Learned estimates of DFT results for materials that may not exist (not simulated directly):

We ran ML-DFT-PBEsol on Cu5ZnSe4 [P-4] and found that its room-temperature resistivity is 52 μΩ·cm.
We ran ML-DFT (r2SCAN) on LiCa2(CN2)I3 [Fd-3m] (remark: without LO-TO splitting) and found that its highest phonon wavenumber at q = 0 (without LO–TO splitting) is 2115 cm^-1.
When AlCrMo2O8 [P4222] is calculated with ML-r2SCAN+U, the formation energy per atom is -2.35 eV/atom.
We ran ML-r2SCAN+rVV10 on Ga(SH)S [Pca21] and found that its estimated bandgap is 3.05 eV.
When Si$_{31.8}$Ta$_{1.3}$O$_{66.9}$ glass is calculated with ML-DFT (r2SCAN) (remark: a learned potential made the glass), the ΔE_form is -2.92 eV/atom.
When the amorphous Ge0.9Dy0.1O1.95/InGaP2 interface is calculated with ML-r2SCAN with hybrid band edges (remark: a learned potential made the glass; this method failed a lab check; 4f levels left out), the conduction band lineup (Ge0.9Dy0.1O1.95 measured from InGaP2) is 0.91 eV.
When the junction between β-Al0.75In0.25GaO3 and β-Al1.5In0.5O3 grown on β-Al0.25Ga1.75O3(001) is calculated with an ML model of a dielectric-dependent hybrid+SOC (remark: this method failed a lab check), the valence band lineup (β-Al0.75In0.25GaO3 measured from β-Al1.5In0.5O3) is 0.22 eV.
When amorphous SiNbPOxNy (Si:Nb:P = 61:25:14, O:N = 79:21) is calculated with ML-r2SCAN+rVV10 (remark: a learned potential made the glass), the tensile modulus is 86 GPa.
We ran ML-DFT (r2SCAN) on the (100) face of NdV2O6(IO3) [Pbcm] (from the bulk band edges) (remark: 4f levels left out) and found that its IP is 7.91 eV.
We ran ML-DFT (r2SCAN) on YN [Fm-3m] and found that its estimated bandgap is 0.55 eV.
When Ca6Mg6ScSn2 [P4/mmm] is calculated with ML-DFT (r2SCAN), the formation energy per atom is -0.26 eV/atom.
When a LuTaO4(010) [P2/c]/ZnRh2O4(100) [Fd-3m] heterostructure is calculated with ML-r2SCAN+rVV10 with HSE06 band edges, the valence band lineup (LuTaO4 measured from ZnRh2O4) is -1.79 eV.
When amorphous Ge0.13Si0.07Te0.6Se0.2 is calculated with ML-r2SCAN+rVV10 (remark: a learned potential made the glass), the tensile modulus is 17.3 GPa.
We ran ML-hybrid DFT (HSE06) on a Li_Be center in Be2GeS4 [I-42d] (remark: further charges may be stable) and found that its trap level Et − Ev (+/0) is 0.18 eV.
We ran ML-hybrid DFT (HSE06) on Co2Sc2O3Se2 [Immm] and found that its estimated bandgap is 2.15 eV.
When the (010) face of Rb2PaGaCl11O [Pna21] is calculated with ML-r2SCAN+rVV10, the IP is 6.74 eV.